Ag₂FeS₂O₈ (P2₁/c) | ML-r2SCAN+U (remark: without LO-TO splitting) | ω_max(Γ) 1205 cm-1
glassy Si₁₁.₇In₁₁.₃Sn₉.₈Zn₃.₆O₆₃.₆ | ML-r2SCAN (remark: a learned potential made the glass) | static k value 11.1
Bi₆Ti₃Pt (R3̄) | ML-HSE06 | estimated VBM–CBM gap 0.00 eV
CuPt₂Pd₂(0001) surface (P3̄m1) | ML-RPBE | energy of adsorption of CO (GGA-RPBE) -1.24 eV
BeMgCa₂Te₄ (Amm2) | ML-r2SCAN+rVV10 (remark: without LO-TO splitting) | ω_max(Γ) 426 cm-1
Sn dissolved in W at 800 K | ML-r2SCAN | Gibbs energy of GB segregation -1.52 eV
TiNi on c-BN(001) | ML-r2SCAN | specific interface energy γ_i 2.65 J/m2
amorphous Ni73B13Hf14 | ML-r2SCAN (remark: a learned potential made the glass; the modulus is about 15% above a fully relaxed glass's) | modulus of elasticity 129 GPa
InP/In0.6875Al0.125Ga0.1875As on InAs(001) | ML-HSE06+SOC (remark: this method failed a lab check) | CBM of In₀.₆₈₇₅Al₀.₁₂₅Ga₀.₁₈₇₅As relative to InP -0.29 eV
Na₂NbO₆As (C2/c) | ML-r2SCAN | effective mass of electrons 2.59 m₀
Cs₁₀Si₄Te₃ (R3m), H interstitial | ML-HSE06 (remark: further charges may be stable) | (0/1-) defect level above the top of the valence band 1.38 eV
glassy GeTeSe (atomic ratio Ge:Te:Se = 27:63:10) | ML-r2SCAN+rVV10 (remark: a learned potential made the glass) | gravimetric density 5.26 g/cm³
SrZn2P2 (P-3m1), (10-11) surface | ML-r2SCAN | ionisation energy 3.76 eV
P42/mnm Ti2N(110) on Pn-3m SiC2N4(111) | ML-r2SCAN+rVV10 (remark: this method failed a lab check) | work of separation per unit area 2.88 J/m2
Sr4Ga2Pd2Rh (Cmcm) | ML-r2SCAN | estimated VBM–CBM gap 0.00 eV
P63/mmc AuSn(10-11) on Pmc21 AlGaN2(100) [wurtzite (11-20)], fit 2 | ML-r2SCAN+rVV10 with HSE06 band edges (remark: this method failed a lab check) | electron injection barrier 1.95 eV
Fm-3m NaCl(100) on P63/mmc MoS2(0001), fit 2 | ML-r2SCAN+rVV10 with HSE06 band edges | VBM of NaCl relative to MoS₂ -1.92 eV
Ga₃₆AsN₃₅ (Pm) | ML-r2SCAN | bulk modulus B 186 GPa
ScNiSi on an AlAs(110) substrate | ML-r2SCAN | specific interface energy γ_i 0.61 J/m2
CuAgY₂O₄ (R3̄m) | ML-HSE06 | ε_inf 4.15
InNaCs₂P₂ (Ibam), antisite In on the Na sublattice, defect formation energy minimized over growth conditions | ML-r2SCAN with HSE06 band edges (remark: further charges may be stable) | energy of defect formation with the Fermi level at the gap centre 0.71 eV
Au(111) on a TaC(110) substrate | ML-r2SCAN+rVV10 (remark: this method failed a lab check) | interface separation energy 3.04 J/m2
NpRhCsS₃ (P2₁/m) | ML-r2SCAN | resistivity ρ at 300 K 144 μΩ·cm
MgSi₃(001) surface (Cmcm) | ML-r2SCAN | surface energy per unit area 0.78 J/m2
HfAgRbF₆ (P3̄1c) | ML-r2SCAN | bulk modulus B 24.6 GPa
BaPdZn2Sn (Imm2) | ML-r2SCAN | estimated VBM–CBM gap 0.00 eV
ZnFr₂SiSe₃S(010) surface (Pmn2₁) | ML-r2SCAN+rVV10 | ionisation energy 3.77 eV
AlFe₂Sb(001) surface (P4/nmm) | ML-RPBE | RPBE ΔE_ads(*O) 1.23 eV
a-Si₀.₈Sm₀.₂O₁.₉ on GaN | ML-r2SCAN with hybrid band edges (remark: a learned potential made the glass; this method failed a lab check; 4f levels left out) | electron tunneling barrier 3.50 eV
amorphous Sb21Si15Se64 | ML-r2SCAN+D3 (remark: a learned potential made the glass) | formation energy per atom -0.29 eV/atom
VAu₂ on an AlGaAs₂(001) substrate | ML-r2SCAN | specific interface energy γ_i 0.73 J/m2
HgRb₂Se₂ (C2/m), substitutional Sb on the Se site | ML-DD-RSH-CAM (remark: further charges may be stable) | (0/1-) defect level above the top of the valence band 2.52 eV